Within ML-HSE06 + SOC, the MgTe0.0625Se0.9375/Mg0.6875Zn0.3125Se heterojunction on a (001) InAs substrate (remark: this method failed a lab check) is found to have a valence band lineup (MgSe0.9375Te0.0625 measured from Zn0.3125Mg0.6875Se) of -0.1 eV.
In0.375Ga0.625As0.4375Sb0.5625/AlSb on InP(001) was studied in ML-HSE06 + SOC (remark: this method failed a lab check), where its valence band lineup (In0.375Ga0.625As0.4375Sb0.5625 measured from AlSb) equals 0.2 eV.
Within ML-HSE06 + SOC, the Mg0.6875Cd0.3125S/In0.3125Al0.6875As0.3125P0.6875 heterojunction on a (001) GaAs substrate (remark: this method failed a lab check) is found to have a valence band lineup (Cd0.3125Mg0.6875S measured from In0.3125Al0.6875As0.3125P0.6875) of -1.6 eV.
Within ML-HSE06 + SOC, the InP0.625As0.375/Al0.75Ga0.25As0.5625Sb0.4375 heterojunction on a (001) InAs substrate (remark: this method failed a lab check) is found to have a valence band lineup (InAs0.375P0.625 measured from Al0.75Ga0.25As0.5625Sb0.4375) of -0.3 eV.
Within ML-HSE06 + SOC, the Ga0.1875Al0.8125P/Cd0.3125Zn0.6875S heterojunction on a (001) InP substrate (remark: this method failed a lab check) is found to have a valence band lineup (Al0.8125Ga0.1875P measured from Zn0.6875Cd0.3125S) of 0.7 eV.
the Ga0.25In0.75As/Al0.25In0.75As heterojunction on a (001) GaAs substrate was studied in ML-HSE06 + SOC (remark: this method failed a lab check), where its valence band lineup (In0.75Ga0.25As measured from In0.75Al0.25As) equals 0.1 eV.
Within ML-HSE06 + SOC, ZnS/Ge on Ge(110) (remark: this method failed a lab check) is found to have a valence band lineup (ZnS measured from Ge) of -2.0 eV.
the Ga0.875Al0.125Sb/In0.8125Al0.125Ga0.0625As0.75Sb0.25 heterojunction on a (001) GaSb substrate was studied in ML-HSE06 + SOC (remark: this method failed a lab check), where its valence band lineup (Al0.125Ga0.875Sb measured from In0.8125Al0.125Ga0.0625As0.75Sb0.25) equals 0.4 eV.
the Ga0.75In0.25Sb/Al0.3125Ga0.6875As0.75Sb0.25 heterojunction on a (001) GaAs substrate was studied in ML-HSE06 + SOC (remark: this method failed a lab check), where its valence band lineup (In0.25Ga0.75Sb measured from Al0.3125Ga0.6875As0.75Sb0.25) equals 1.0 eV.
Within ML-HSE06 + SOC, the GaSb0.75As0.25/Sn0.0625Ge0.9375 heterojunction on a (001) In0.1875Ga0.8125As substrate (remark: this method failed a lab check) is found to have a valence band lineup (GaAs0.25Sb0.75 measured from Ge0.9375Sn0.0625) of 0.2 eV.
Within ML-HSE06 + SOC, the InAs/Al0.4375Ga0.5625As0.0625Sb0.9375 heterojunction on a (001) GaSb substrate (remark: this method failed a lab check) is found to have a valence band lineup (InAs measured from Al0.4375Ga0.5625As0.0625Sb0.9375) of -0.4 eV.
the CdS/Al0.4375In0.5625As heterojunction on a (001) InAs substrate was studied in ML-HSE06 + SOC (remark: this method failed a lab check), where its valence band lineup (CdS measured from In0.5625Al0.4375As) equals -1.1 eV.
Within ML-HSE06 + SOC, the Ga0.6875In0.3125Sb/AlSb0.4375As0.5625 heterojunction on a (001) GaAs substrate (remark: this method failed a lab check) is found to have a valence band lineup (In0.3125Ga0.6875Sb measured from AlAs0.5625Sb0.4375) of 1.2 eV.
the Ga0.5Al0.5P/In0.5Al0.5As0.0625P0.9375 heterojunction on a (001) GaAs0.5625P0.4375 substrate was studied in ML-HSE06 + SOC (remark: this method failed a lab check), where its valence band lineup (Al0.5Ga0.5P measured from In0.5Al0.5As0.0625P0.9375) equals -0.1 eV.
the Ga0.6875Al0.3125As/Ge heterojunction on a (001) Cd0.625Mg0.375S substrate was studied in ML-HSE06 + SOC (remark: this method failed a lab check), where its valence band lineup (Al0.3125Ga0.6875As measured from Ge) equals -0.8 eV.
the Si/In0.5625Al0.4375As0.375P0.625 heterojunction on a (001) Ge substrate was studied in ML-HSE06 + SOC (remark: this method failed a lab check), where its valence band lineup (Si measured from In0.5625Al0.4375As0.375P0.625) equals 0.3 eV.
Within ML-HSE06 + SOC, Al0.6875Ga0.3125As0.5625Sb0.4375/In0.3125Al0.6875As0.875P0.125 on InP(001) (remark: this method failed a lab check) is found to have a valence band lineup (Al0.6875Ga0.3125As0.5625Sb0.4375 measured from In0.3125Al0.6875As0.875P0.125) of 0.4 eV.
Within ML-HSE06 + SOC, the Cd0.625Zn0.375Se/AlP0.0625As0.9375 heterojunction on a (001) InP0.9375Sb0.0625 substrate (remark: this method failed a lab check) is found to have a valence band lineup (Zn0.375Cd0.625Se measured from AlAs0.9375P0.0625) of -0.5 eV.
Within ML-HSE06 + SOC, the GaP0.3125As0.6875/MgS heterojunction on a (001) GaAs substrate (remark: this method failed a lab check) is found to have a valence band lineup (GaAs0.6875P0.3125 measured from MgS) of 2.4 eV.
Within ML-HSE06 + SOC, the Al0.125In0.875As/Ga0.5Al0.5Sb heterojunction on a (001) Al0.5Ga0.5Sb substrate (remark: this method failed a lab check) is found to have a valence band lineup (In0.875Al0.125As measured from Al0.5Ga0.5Sb) of -0.4 eV.
InAs0.75P0.25/Al0.75Ga0.25As0.1875Sb0.8125 on InP(001) was studied in ML-HSE06 + SOC (remark: this method failed a lab check), where its valence band lineup (InAs0.75P0.25 measured from Al0.75Ga0.25As0.1875Sb0.8125) equals -0.4 eV.
Within ML-HSE06 + SOC, the Ga0.9375Al0.0625As/In0.4375Al0.375Ga0.1875As heterojunction on a (110) GaAs substrate (remark: this method failed a lab check) is found to have a valence band lineup (Al0.0625Ga0.9375As measured from In0.4375Al0.375Ga0.1875As) of 0.0 eV.
Zn0.5Cd0.5Se/InP on InAs(001) was studied in ML-HSE06 + SOC (remark: this method failed a lab check), where its valence band lineup (Zn0.5Cd0.5Se measured from InP) equals -0.4 eV.
the Si/GaP0.1875As0.8125 heterojunction on a (001) Si0.8125Ge0.1875 substrate was studied in ML-HSE06 + SOC (remark: this method failed a lab check), where its valence band lineup (Si measured from GaAs0.8125P0.1875) equals -0.3 eV.